Calculated results with some random noise added

When Al on Si's site next to Be on Si's site in 4H-SiC is calculated with approximate HSE06, the thermodynamic 0/-1 level above the valence band is 0.23 eV.

When one Be atom in place of a host Ga atom and Cd at a site normally held by Ga on neighbouring sites in wurtzite GaN is calculated with approximate HSE06, the charge-neutral pair binding energy is 0.37 eV.